Values estimated by a neural network for possibly hypothetical materials

Within ML-DFT-r2SCAN, the Ni-Ag-Au compound NiAgAu2 [#123] is found to have a sunlight absorbed by an opaque piece of 31.4 %.

Within ML-DFT-r2SCAN, Al17Si4Ir3Pd8 [#88] is found to have a sunlight absorbed by an opaque piece of 44.3 %.

Within ML-DFT-r2SCAN, the La-Sc-Ga compound La12ScGa3 [#123] is found to have a sunlight absorbed by an opaque piece of 30.2 %.

Tm2C2In [#14] was studied in ML-DFT-r2SCAN, where its sunlight absorbed by an opaque piece equals 53.5 %.

lanthanum aluminum tin nitride (LaAl2SnN) [#123] was studied in ML-DFT-r2SCAN, where its sunlight absorbed by an opaque piece equals 39.8 %.

the Sr-Au-Al-Y compound Sr2AuAl4Y3 [#115] was studied in ML-DFT-r2SCAN, where its sunlight absorbed by an opaque piece equals 43.9 %.

Within ML-DFT-r2SCAN, ordered AuIn0.5Ga0.5 [#11] is found to have a sunlight absorbed by an opaque piece of 20.5 %.

Within ML-DFT-r2SCAN, the Ba-Ru-Sn-Pd compound BaRu2Sn2Pd [#49] is found to have a sunlight absorbed by an opaque piece of 48.2 %.

Within ML-DFT-r2SCAN, MgNb2Rh3 [Cmmm] is found to have a sunlight absorbed by an opaque piece of 39.0 %.

Within ML-DFT-r2SCAN, Mn12V20Co4Cu3Ni [#123] is found to have a sunlight absorbed by an opaque piece of 39.6 %.

Ba3Sr9Ca18Cu2Ni [#47] was studied in ML-DFT-r2SCAN, where its sunlight absorbed by an opaque piece equals 30.2 %.

Fe12Se7S [P4mm] was studied in ML-DFT-r2SCAN, where its sunlight absorbed by an opaque piece equals 55.8 %.

Within ML-DFT-r2SCAN, the Ca-Zr-Ag compound CaZrAg [#12] is found to have a sunlight absorbed by an opaque piece of 40.1 %.

Within ML-DFT-r2SCAN, cesium cobalt hydride (Cs4CoH6) [#128] is found to have a sunlight absorbed by an opaque piece of 80.4 %.

Within ML-DFT-r2SCAN, Mg2V3Ni6PdN3 [#12] is found to have a sunlight absorbed by an opaque piece of 41.4 %.

Within ML-DFT-r2SCAN, the Lu-Mg-Tl-Pd compound Lu3MgTl6Pd [#8] is found to have a sunlight absorbed by an opaque piece of 32.4 %.